About these data: all values are estimated by a machine-learned model of the named method and are neither calculated nor measured. Some random noise has been added.

The surrogate r²SCAN prediction for the segregation energy (negative when the best interface site is more stable than a site inside the semiconductor) of vanadium at an interstitial site at the interface that Si(100) forms with W (remark: an idealized interface) is -2.39 eV.
With exchange and correlation described by surrogate r²SCAN, the best-site segregation energy for interstitial cobalt in the interfacial region of Ta3Sn/Si(110) (remark: an idealized interface) is about -2.7 eV.
If you need the capture energy (drop in energy on adding one neutral interstitial to the neutral cluster) for diamond-cubic Ge (Fd-3m) containing boron at an interstitial site attached to a vacancy decorated with four In on adjacent substitutional sites, surrogate HSE gives 2.3 eV.
The E$_{bind}$ for neutral pair from neutral constituents (positive means attraction) for S$_{P}$-O$_{i}$ in GaP, according to surrogate HSE, is about 1.32 eV.
The table lists the surrogate r²SCAN segregation energy (dopant energy at the best interface site minus that inside the semiconductor) for the boron-on-Ge substitution at the interface of Sn on Ge(100) (remark: an idealized interface) as -0.26 eV.
The surrogate r²SCAN prediction for the segregation energy per dopant atom of one platinum atom in an interstitial position located at the Si(110)/VGe2 boundary (remark: an idealized interface) is -2.8 eV.
With the surrogate HSE functional, the E_b for neutral defects (isolated defects minus complex) for hafnium-site strontium paired with hafnium-site lithium (SrHf–LiHf) in ferroelectric orthorhombic HfO2 works out to 0.1 eV.
In the case of a vacancy of O next to interstitial Ta in ZrSiO4 (I41/amd), the pair binding energy (neutral defects, > 0 is attractive) from surrogate HSE is 3.36 eV.
Note on an interface holding 10.8 sulfur atoms per square nanometre between Sb(0001) and La2O3(0001) (A-type sesquioxide structure) (remark: not checked against measurements): separation energy per unit area (after relaxation, impurity kept on the side that minimizes the energy) with surrogate r²SCAN is 0.1 J m⁻².
Surrogate r²SCAN segregation energy (minimum dopant energy over interface sites minus its energy within the semiconductor) for substitutional tin on the Ge site at the interface of Mo3Si on Ge(110) (remark: an idealized interface): -0.5 eV.
Checked the surrogate HSE E_bind (neutral pair from neutral constituents, > 0 is attractive) for a vacancy of Se next to Nb on Zn's site in zinc-blende ZnSe (F-43m) and got 1.11 eV.
The E_bind for neutral defects (positive = bound) for interstitial C neighboring a Ru-on-Ge substitution in zincblende Si0.5Ge0.5 (an ordered alloy), according to surrogate HSE, is 1.4 eV.
The surrogate r²SCAN dopant segregation energy (best interface site relative to the semiconductor interior, negative if the interface is preferred) for substitutional boron placed at the Cu-on-SiGe(110) interface (remark: an idealized interface) is -0.3 eV.
Surrogate HSE puts the binding energy Eb (> 0 is attractive) for neutral defects for a chlorine–gold defect pair (Cl_i–Au_Ga) in alpha-GaN at about 2.6 eV.
With exchange and correlation described by surrogate r²SCAN, the solute segregation energy (energy with the dopant at its preferred interface site less that with it in the semiconductor) for the ScGe/SiGe(100) interface with zirconium at an interstitial site (remark: an idealized interface) is about -1.5 eV.
